formula	symmetry	case	functional	remark	result
NaCoO2	R3m, No. 160	-	ML-HSE06 hybrid DFT	-	estimated VBM–CBM gap 3.94 eV
ScFe7H12O20	Fmm2, No. 42	-	ML-HSE06 hybrid DFT	-	estimated VBM–CBM gap 2.90 eV
CaTiO3	R3c, No. 161	-	ML-DD-r2SCANH with spin-orbit coupling	-	estimated VBM–CBM gap 5.02 eV
MgAl2GeN4	I-42m	(102) surface	ML-r2SCAN+rVV10	-	ionization energy 5.23 eV
KPt2Zn2	I4/mmm	(101) surface	ML-r2SCAN meta-GGA	-	E_surf 0.76 J/m²
LuIr7(111)	Fm-3m, No. 225	-	ML-r2SCAN meta-GGA	-	E_ads(S) from r2SCAN -2.74 eV
KMoSbO5	P21/c, No. 14	-	ML-r2SCAN meta-GGA	-	shear modulus 14.6 GPa
melt-quenched amorphous Fe84Ta16	-	-	ML-r2SCAN meta-GGA	a learned potential made the glass	gravimetric density 9.80 g/cm^3
Ta5Ni4As4	I4/m, No. 87	-	ML-r2SCAN meta-GGA	-	ω_p 2.33 eV
Sr6ScCr(GaO3)6	R-3, No. 148	-	ML-HSE06 hybrid DFT	-	estimated VBM–CBM gap 4.60 eV
CsTh2(PO4)3	C2/c, No. 15	-	ML-HSE06 hybrid DFT	-	estimated VBM–CBM gap 6.98 eV
Be8Al2CSe2S7	Pbcm, No. 57	-	ML-HSE06 with spin-orbit coupling	-	estimated VBM–CBM gap 3.35 eV
Ru5PdGa6	Immm, No. 71	-	ML-r2SCAN meta-GGA	-	shear modulus 99 GPa
YIn2SbO7	Imma, No. 74	temperature: 300	ML-r2SCAN meta-GGA	-	κ_L (avg., isotopically pure, 300 K, r2SCAN-BTE) 2.58 W/m-K
AgLu5Te8	P-42m, No. 111	-	ML-r2SCAN+rVV10	without LO-TO splitting	maximum zone-center phonon frequency (no LO-TO splitting) 163 1/cm
Ag2SnTe2S	Cmc21, No. 36	vacant tin site	ML-HSE06 hybrid DFT	further charges may be stable	(-/0) CTL above the VBM 0.33 eV
KNb2S4	Imm2	-	ML-r2SCAN meta-GGA	-	estimated VBM–CBM gap 0.00 eV
glassy 74.2SiO2·14.5Al2O3·11.3B2O3	-	-	ML-r2SCAN+rVV10	a learned potential made the glass	ΔE_f -2.92 eV per atom
Al31Ge16BiS16	P2, No. 3	-	ML-r2SCAN meta-GGA	-	ΔE_f -0.50 eV per atom
Nb4VSn2(11-23)	R-3m, No. 166	-	ML-r2SCAN meta-GGA	-	E_surf 1.83 J/m²
monolayer α-In2Se3 (octahedral In down) on HfN(100)	-	-	ML-r2SCAN+rVV10	-	ideal work of separation (unrelaxed) 2.49 J/m²
K2AlH5	P4/mmm	-	ML-r2SCAN meta-GGA	-	electron effective mass 0.49 mₑ
Cu5Si2	C2/m	-	ML-r2SCAN meta-GGA	-	ΔE_f 0.01 eV per atom
Mg2TeS	P3m1	(11-20) surface, from the bulk band edges	ML-HSE06 hybrid DFT	-	ionization energy 5.87 eV